{"compound": "MgGa2SnAs4", "space_group": "I-42m", "method": "ML-rev-vdW-DF2", "predicted energy band gap [eV]": 0.34}
{"compound": "zirconium dioxide", "space_group": "Pbca", "system": "chlorine incorporated on the oxygen sublattice, under the most favorable growth conditions for the defect", "method": "ML-r²SCAN with HSE06 band edges", "remark": "further charges may be stable", "formation energy ΔE_f with the Fermi level at the center of the bandgap [eV]": 0.66}
{"compound": "dithallium tritelluride", "space_group": "C2/c", "system": "(001) surface, from the bulk band edges", "method": "ML-r²SCAN+rVV10", "IP [eV]": 4.67}
{"compound": "NaCa2IrO6", "space_group": "Fm-3m", "system": "(111) surface", "method": "ML-DFT-r2SCAN", "workfunction [eV]": 3.88}
{"compound": "BaYFe2O5", "space_group": "Pmma", "system": "(001) surface", "method": "ML-DFT-r2SCAN", "surface energy γ [J/m²]": 0.99}
{"compound": "thulium bromide", "space_group": "Cmcm", "method": "ML-r²SCAN+rVV10", "K_0 [GPa]": 22.4}
{"compound": "SrCa18Sn7P22", "space_group": "P-31m", "system": "tin-on-phosphorus antisite defect", "method": "ML-r²SCAN+rVV10 with HSE06 band edges", "remark": "further charges may be stable", "transition level ε(0/-) measured from the VBM [eV]": 0.61}
{"compound": "Sr4Mn3O9", "space_group": "Pmmn", "method": "ML-r²SCAN+U", "electron effective mass m* [m_0]": 1.96}
{"compound": "Ba3GaO4F", "space_group": "I4/mcm", "method": "ML-DFT-r2SCAN", "predicted energy band gap [eV]": 4.55}
{"compound": "KInAl2Te4", "space_group": "I422", "method": "ML-DFT-r2SCAN", "r2SCAN-calculated ε_inf": 7.75}
{"compound": "Mn8AlSi7Te16", "space_group": "I-4", "system": "neutral tellurium monovacancy, tellurium chemical potential at its upper limit", "method": "ML-DFT-r2SCAN", "formation energy E_f [eV]": 2.21}
{"compound": "YIn3 on Si(111), with segregated O", "method": "ML-DFT-r2SCAN", "interface energy [J/m²]": -0.69}
{"compound": "V3Pd/amorphous ZrO2 interface", "method": "ML-DFT-r2SCAN", "remark": "a learned potential made the glass; this method failed a lab check", "EWF [eV]": 4.07}
{"compound": "Ti8Co2PdSb4", "space_group": "I-42m", "method": "ML-DFT-r2SCAN", "K_0 [GPa]": 125}
{"compound": "K2Co3S4", "space_group": "Cm", "method": "ML-DFT-r2SCAN", "shear modulus G [GPa]": 17.5}
{"compound": "HfSiS–monolayer WSe2 interface", "method": "ML-r²SCAN+rVV10", "unrelaxed work of adhesion [J/m²]": 0.30}
{"compound": "Rb2PdCl6", "space_group": "Fm-3m", "method": "ML-r²SCAN+rVV10", "remark": "without LO-TO splitting", "top zone-centre optical mode [cm⁻¹]": 336}
{"compound": "Cr3CN2", "space_group": "P-62m", "system": "(10-12) surface", "method": "ML-DFT-PBEsol", "surface energy γ [J/m²]": 3.20}
{"compound": "AlGaN2 (000-1)/Au3Cu interface", "method": "ML-r²SCAN with HSE06 band edges", "remark": "this method failed a lab check", "electron Schottky barrier [eV]": 3.17}
{"compound": "non-crystalline P0.42La0.38Zr0.2O2.02", "method": "ML-r²SCAN with HSE06's shift", "remark": "a learned potential made the glass; this method failed a lab check", "predicted optical band gap (Tauc) [eV]": 5.88}
{"compound": "AgAl3As2Se2", "space_group": "P-4m2", "method": "ML-DFT-r2SCAN", "ε_∞": 7.06}
{"compound": "PbGe0.75Ti0.25O3/Ba0.5Ca0.5Hf0.75Ge0.25O3 interface (substrate: LaGaO3(001))", "method": "an ML model of a dielectric-dependent hybrid + SOC", "remark": "this method failed a lab check", "VBO (PbTi0.25Ge0.75O3 − Ba0.5Ca0.5Hf0.75Ge0.25O3) [eV]": 1.22}
{"compound": "Hf2TiS6", "space_group": "C2/m", "method": "ML-r²SCAN+rVV10", "electron effective mass m* [m_0]": 0.78}
{"compound": "Tl4Ce3YS8", "space_group": "R-3m", "method": "ML-DFT-HSE06", "predicted energy band gap [eV]": 2.65}